Machine-learning estimates, not calculations

a film of V₅Si₃(100) (I4/mcm) on Rh₂P(111) (Fm3̄m) was studied in ML-r2SCAN+rVV10, where its work of separation equals 4.3 J/m².
Within ML-r2SCAN+rVV10, Pm-3m PbTiO3(110) on P-3m1 MgAl2C2(10-11) is found to have a work of separation of 1.8 J/m².
a film of GdAlO₃(001) (Pnma) on InNbO₄(010) (P2/c) was studied in ML-r2SCAN+rVV10, where its work of separation equals 1.7 J/m².
a film of FeAl₆(111) (Cmcm) on Mo₃Si(100) (Pm3̄n) was studied in ML-r2SCAN+rVV10, where its work of separation equals 4.3 J/m².
Within ML-r2SCAN+rVV10, a film of NbP(101) (I4₁md) on PtAl(111) (P2₁3) is found to have a work of separation of 3.4 J/m².
Within ML-r2SCAN+rVV10, R-3m KLaS2(10-11) on Fm-3m Ar(111) is found to have a work of separation of 0.1 J/m².
Within ML-r2SCAN+rVV10, Fm-3m TiN(100) on P63/mmc SrCuAs(10-10) (remark: this method failed a lab check: work of separation) is found to have a work of separation of 1.1 J/m².
a film of LaSn₃(111) (Pm3̄m) on KAuO₂(001) (Pmmm) was studied in ML-r2SCAN+rVV10 (remark: this method failed a lab check: work of separation), where its work of separation equals 0.3 J/m².